Values estimated by a neural network for materials that may not exist:

With ML-DFT (r2SCAN), we obtain for the Nd-Pt compound NdPt in Pm-3m an Im ε_inter at ħω = 3 eV of 10.3.
With ML-DFT (r2SCAN), we obtain for La3IrV3Si2 in P-62m an Im ε_inter at ħω = 3 eV of 16.1.
With ML-DFT (r2SCAN), we obtain for the Cr-Pt compound CrPt2 in Immm an Im ε_inter at ħω = 3 eV of 20.5.
With ML-DFT (r2SCAN), we obtain for Ca2Rh3AuAl4 in P-4m2 an Im ε_inter at ħω = 3 eV of 8.1.
With ML-DFT (r2SCAN), we obtain for ScPd2Sb in P63/mmc an Im ε_inter at ħω = 3 eV of 15.3.
With ML-DFT (r2SCAN), we obtain for Nb6Al4Te5Ru3 in R-3m an Im ε_inter at ħω = 3 eV of 17.2.
With ML-DFT (r2SCAN), we obtain for Y17AsC3S13 in P3m1 an Im ε_inter at ħω = 3 eV of 3.65.
With ML-DFT (r2SCAN), we obtain for Ir5AgGe in P4/mmm an Im ε_inter at ħω = 3 eV of 15.0.